All values below are estimates from a machine-learned model of what the named method would give, not calculations or measurements. Some random noise has been added.

With ML-r2SCAN, the work of separation for fluorite-type SrF2(111) coated with Na(110), with 9.7 P atoms per square nanometre at the boundary (remark: not checked against measurements) is 0.4 J/m².
In ML-r2SCAN+rVV10, the relaxed work of separation (impurity left on the energetically preferred surface) associated with Al-ended 211 MAX-type Ti2AlN(0001) covered first with 1.0e15 atoms/cm² of N and then with TiAl(101) (remark: this method has passed no lab check, and failed one on pairs that react) is 2.14 J/m².
The table lists the ML-r2SCAN+rVV10 relaxed work of adhesion for a layer of V(110) on a substrate of X1 oxyorthosilicate-type La2SiO5(-101) with H at an areal density of 4.1 nm^-2 sandwiched between them (remark: this method failed a lab check: a work of adhesion's change between two substrates) as 1.88 J/m².
Within ML-r2SCAN+rVV10, the relaxed work of adhesion for a film of Ag(001) on GeO2(100) (rutile structure) with a sheet density of 4.0e14 Cl atoms per cm² at the interface (remark: this method failed a lab check: a work of adhesion's change between two substrates) comes to 0.3 J/m².
If you need the relaxed work of separation (cost per unit area of detaching the film, with the impurity on the more favourable face) for a film of TiN(001) on HfO2(100) (polar orthorhombic hafnia structure) with F at 1/4 monolayer coverage at the interface (remark: this method failed a lab check: a work of adhesion's change between two substrates), ML-r2SCAN+rVV10 gives 1.69 J/m².
Based on ML-r2SCAN+rVV10, the work of separation (relaxed separated slabs minus the joined interface, per unit area, with the impurity on its preferred side) for an interface holding Cr at 2/3 monolayer coverage between Sn(100) and wurtzite-type ZnO(10-10) (remark: this method failed a lab check: a work of adhesion's change between two substrates) is estimated at 1.59 J/m2.
Evaluating the relaxed separation work for Ti(0001) on Al-ended Ti2AlC(0001) (211 MAX structure) with Cl impurities at 1.4e15 cm⁻² between them (remark: this method has passed no lab check, and failed one on pairs that react) with ML-r2SCAN+rVV10 gives 1.2 J/m2.
The value we adopt for the ML-r2SCAN work of separation of a layer of TiN(001) on a substrate of Si2N2O(110) (sinoite structure) with Mn at a coverage of 1/2 ML sandwiched between them (remark: not checked against measurements) is 2.5 J/m2.
For the relaxed work of adhesion for an overlayer of Ni(111) on rock salt-type VN(110) with Cl at 10.1 atoms per nm² at the buried interface (remark: this method has passed no lab check, and failed one on pairs that react), the ML-r2SCAN+rVV10 value is about 0.9 J/m².
Here the relaxed work of separation (impurity left on the energetically preferred surface) for the Ni(111)-on-α-silicon nitride-type Si3N4(0001) interface carrying 13.5 atoms of F per square nanometre (remark: not checked against measurements) is given by ML-r2SCAN as about 1.4 J/m2.
Result for a layer of Sn(100) on a substrate of Mo2B(101) (CuAl2 structure) with a sheet density of 2.5e14 Al atoms per cm² sandwiched between them (remark: not checked against measurements), ML-r2SCAN level, interfacial work of separation: 2.0 J/m².
Note on a layer of Cr(110) on a substrate of Zr-ended Zr2SnC(0001) (211 MAX structure) with 0.19 ML of H sandwiched between them (remark: not checked against measurements): interfacial work of separation (both surfaces relaxed, impurity retained by the one that binds it more strongly) with ML-r2SCAN is 3.86 J/m².
For reference, the ML-r2SCAN work of separation after relaxation for the TiAl(101)/Al-ended 211 MAX-type V2AlC(0001) junction incorporating Cl at a dose of 1.2e15 cm^-2 (remark: not checked against measurements) is 1.0 J/m2.
Note on Tl(0001) deposited over F at 0.33 monolayer coverage on Ti-ended Ti2AlN(0001) (211 MAX structure) (remark: this method has passed no lab check, and failed one on pairs that react): relaxed separation work with ML-r2SCAN+rVV10 is 1.66 J/m².
The ML-r2SCAN+rVV10 number for the work of separation (relaxed, with the impurity staying on whichever surface gives the lower energy) of monoclinic tungsten trioxide-type WO3(001) coated with Os(0001), with 4.6 atoms/nm² of C at the boundary (remark: this method failed a lab check: a work of adhesion's change between two substrates) is about 0.68 J/m2.
For an interface holding 0.38 ML of Cl between Ni(111) and X2 oxyorthosilicate-type Y2SiO5(-111) (remark: not checked against measurements), we find the ML-r2SCAN relaxed interfacial work of separation to be 0.1 J/m2.
